Surrogate-model predictions

ML-estimated r²SCAN+rVV10 predicts that hexagonal Ti$_{2}$InN(0001) on top of orthorhombic Mo$_{2}$C(101) has a work of interfacial separation of 4.86 J m-2.
ML-estimated r²SCAN+rVV10 predicts that rhombohedral TeO$_{3}$(10-11) on top of rhombohedral InF$_{3}$(0001) has a work of interfacial separation of 0.89 J m-2.